Estimates, from a fitted model

Columns: ML-estimated volume per atom [Å³]; ML-estimated modulus of rigidity [GPa]; ML-estimated polycrystalline bulk modulus [gigapascals]
LiLaO2 (Pnma): 13.5, 50, 100
SrBr3C2N4O2 (P-1, no. 2): 20.0, 7.2, 15
Sr3Sb2: 37, 19.1, 35
TlMnP3HO10: 13.6, 24.3, 45
Tb3MnBi5: 27, 20.3, 62
Rb2ZrI6: 43, 6.2, 12
ZnH5C4N2ClO3: 11.2, 9.1, 16
Tb3Ta5Si2Ni3O24: 11.5, 80, 170
Ge3As2H16N2O8: 10.5, 12.6, 22
ZnAgSb: 21, 19.2, 64
KAlSbO4F: 13.5, 50, 80
CaMgGe2O6: 11.7, 62, 110
Fe2GaBiO6 (P21/c, no. 14): 12.0, 53, 130
CsSV3O11: 14.7, 22.6, 41
Rb2Ce6Mg3Ge2Te17: 34, 15.2, 28
LiZrH4N3: 9.0, 34.4, 44
GeTe3Tl4: 31, 13.2, 27
Ti0.74Sn0.26PbO3: 13.1, 44.3, 80
LiMn3H6Se8S24 (R-3, no. 148): 22, 8.4, 16
Ag5BiTe4 (Cmc21, no. 36): 26, 12.2, 42
PrB2Ni2: 13.0, 62, 140
TlV3S2O12: 13.0, 32.2, 47
GdNiB5S10: 17.7, 28.1, 54
CuTe3: 28, 18.4, 37